Rough figures, taken from calculations and perturbed at random

sphalerite ZnTe, complex of a Cl_Te substitution and chlorine at a tellurium site
functional: approximate HSE06
remark: the host may rearrange around Cl_Te–Cl_Te(-2); the host may rearrange around Cl_Te(-1)
energy lowering upon pairing, Cl_Te(-1) + Cl_Te(-1) → Cl_Te–Cl_Te(-2): -0.29 eV

zinc-blende GaAs in F-43m, Ga_As substitution paired with an extra, interstitial H atom
functional: approximate HSE06
association energy for Ga_As(-2) + H_i(+1) → Ga_As–H_i(-1): 1.99 eV

4H-SiC in P63mc, Ga on Si's site next to Mg on Si's site
functional: approximate HSE06
binding energy (positive if they attract) (Fermi level at the valence band's top): -0.02 eV

α-quartz SiO2, S_O-Sn_Si complex
functional: approximate HSE06
remark: the host may rearrange around S_O–Sn_Si(-1)
transition level for 0/-1 relative to the VBM: 6.23 eV

zinc-blende CdTe in F-43m, nearest-neighbour pair of the H_i defect and As substituting for Te
functional: approximate HSE06
binding energy when E_F lies at mid-gap: 1.04 eV

zinc-blende SiGe in F-43m, P on Si's site next to P on Si's site, an ordered alloy
functional: approximate HSE06
remark: P_Si–P_Si can rearrange into a lower defect; P_Si(+1) can rearrange into a lower defect
neutral complex dissociation energy: -0.48 eV

α-Al2O3, Hf_Al–V_Al complex, q = -2
functional: approximate HSE06
migration enthalpy (within the (0 0 1) plane): 2.6 eV

monoclinic ZrO2, Ca_Zr-La_Zr pair
functional: approximate HSE06
remark: the host may rearrange around Ca_Zr–La_Zr(0); the host may rearrange around Ca_Zr(0)
charge-neutral pair binding energy: 1.11 eV

Si-I, Te on Si's site next to interstitial O
functional: approximate HSE06
binding energy (Fermi level at mid-gap): -0.06 eV

cubic diamond (C), Al at a C site next to Al in place of one C atom
functional: approximate HSE06
ε(0/-1) above the valence band maximum: 3.53 eV

wurtzite GaN, Ge on interstitial sites carrying total charge +4
functional: approximate r2SCAN
remark: In r2SCAN a form with the displaced host atom further from the guest, or the host further rearranged, lies up to 0.5 eV below the lowest compact form
migration enthalpy (within the (0 0 1) plane): 1.59 eV

monoclinic HfO2, interstitial O atom in the first coordination shell of the Zr_Hf substitutional defect
functional: approximate HSE06
ε(0/-2) − E_V: 3.14 eV

bixbyite Y2O3, nearest-neighbour configuration of interstitial H and Hf on the Y sublattice
functional: approximate HSE06
thermodynamic charge transition level (0/-1) from the valence band: 5.13 eV

hexagonal La2O3, 1NN complex of the Zr-on-La substitution with Hf at a site normally held by La
functional: approximate HSE06
remark: a level of Hf_La–Zr_La(-1) may be missing; a level of Hf_La(0) may be missing
binding energy (attraction positive) for Hf_La(0) + Zr_La(-1) → Hf_La–Zr_La(-1): 0.2 eV

bixbyite Sc2O3, nearest-neighbour configuration of one N atom in place of a host O atom and the N-on-O substitution
functional: approximate HSE06
complex binding energy with E_F at mid-gap: 0.25 eV

bixbyite In2O3 in Ia-3, Hf atom occupying an In site paired with N replacing an O atom
functional: approximate HSE06
transition level below conduction band (+2/+1): 0.81 eV

InGaZnO4 in P2/m, Hf_In-V_O pair, an ordered alloy
functional: approximate HSE06
E(+3/+1) − E_VBM: 2.49 eV

hafnon (HfSiO4), Si on Hf's site next to a vacancy of Hf
functional: approximate HSE06
remark: the host may rearrange around Si_Hf–v_Hf(+2); the host may rearrange around Si_Hf–v_Hf(+1)
+2/+1 level relative to the VBM: -0.07 eV

zinc-blende ZnSe, Cl on Se's site next to a vacancy of Zn
functional: approximate HSE06
binding energy (positive if they attract) (between neutral defects): 3.52 eV

diamond-cubic Ge, complex of C in place of one Ge atom and the Ge vacancy
functional: approximate HSE06
thermodynamic charge transition level (-2/-3) from the valence band: 0.8 eV

rutile TiO2, Nb_Ti substitution beside a F atom occupying an O site
functional: approximate HSE06
remark: sensitive to the host's soft mode
Fermi-level-dependent binding energy at the host's own trapped hole's level: 0.03 eV

HfZrO4 in Pc, La on Zr's site next to Y on Hf's site, an ordered alloy
functional: approximate HSE06
remark: the host may rearrange around La_Zr–Y_Hf(+1); the host may rearrange around La_Zr(+1)
binding energy of the complex formed via La_Zr(+1) + Y_Hf(0) → La_Zr–Y_Hf(+1): 0.81 eV

rhombohedral LaAlO3, F on O's site next to F on O's site
functional: approximate HSE06
energy gain upon F_O(+1) + F_O(+1) → F_O–F_O(+2): -0.54 eV

wurtzite AlN in P63mc, Zr substituting for Al as a nearest neighbour of the Ga_Al substitutional defect
functional: approximate HSE06
binding energy evaluated at mid-gap: -0.4 eV